Estimated by a model fitted to DFT

Task: estimate the ML-estimated hybrid DFT (HSE06) result for interstitial Be next to interstitial O in alpha-quartz SiO2 (space group P3221).
Answer: binding energy (positive if they attract) (Be_i(+2) + O_i(-2) → Be_i–O_i(0)) 4.58 eV

Q: What does ML-predicted hybrid DFT (HSE06) give for the Na–Re complex (Na_Si–Re_Si) in zircon-type hafnium silicate?
A: The binding energy (positive if they attract) (between neutral defects) is 5.88 eV.